The (110) surface of LiSiSe$_{2}$ (P2/m, no. 10) (from the bulk band edges) was studied in ML-HSE06 hybrid DFT, where its ionisation energy equals 5.68 eV.
The (100) surface of CuAlLi$_{2}$KBO$_{5}$ (P$\bar{1}$, no. 2) (from the bulk band edges) was studied in ML-HSE06 hybrid DFT, where its ionisation energy equals 4.52 eV.
The (20$\bar{1}$) surface of LaLiAs$_{2}$O$_{7}$ (C2, no. 5) (from the bulk band edges) was studied in ML-HSE06 hybrid DFT, where its ionisation energy equals 8.89 eV.
Within ML-r2SCAN meta-GGA, the (10$\bar{1}$0) surface of Al$_{6}$La$_{5}$O$_{15}$F$_{3}$ (P6$_{3}$/m, no. 176) (from the bulk band edges) is found to have an ionisation energy of 6.13 eV.
Within ML-HSE06 hybrid DFT, the (111) surface of NbCoCa$_{2}$O$_{6}$ (Fm$\bar{3}$m, no. 225) (from the bulk band edges) is found to have an ionisation energy of 6.04 eV.
The (010) surface of MnSr$_{2}$F$_{8}$ (C2/m, no. 12) (from the bulk band edges) was studied in ML-HSE06 hybrid DFT, where its ionisation energy equals 9.38 eV.
The (31$\bar{1}$) surface of SnHfCa$_{2}$N$_{4}$ (P2/m, no. 10) (from the bulk band edges) was studied in ML-r2SCAN meta-GGA, where its ionisation energy equals 3.77 eV.
The (10$\bar{1}$) surface of Sb$_{2}$O$_{5}$ (C2/c, no. 15) (from the bulk band edges) was studied in ML-r2SCAN meta-GGA, where its ionisation energy equals 7.77 eV.